Estimated by a model fitted to DFT

Q: What does ML-estimated hybrid DFT (HSE06) give for the (F<sub>i</sub>–Re<sub>In</sub>) defect complex in InGaZnO<sub>4</sub> [P2/m] (ordered mixed crystal)?
A: The binding energy (positive if they attract) (Re_In(+2) + F_i(-1) → Re_In–F_i(+1)) is 0.89 eV.